Surrogate-model predictions

When I41/amd YSi2(001) on Fm-3m PaAs(100) is calculated with surrogate r²SCAN+rVV10, the W_sep is 1.79 J/m².
We ran surrogate r²SCAN+rVV10 on an orthorhombic PdGe(101)/cubic YZn(100) stack and found that its W_sep is 3.12 J/m².
We ran surrogate r²SCAN+rVV10 on P63/mmc Ta3AlC2(0001) on P21212 Pd7Se4(110) and found that its W_sep is 3.96 J/m².
When an orthorhombic YF3(010)/cubic NaF(100) stack is calculated with surrogate r²SCAN+rVV10, the W_sep is 0.45 J/m².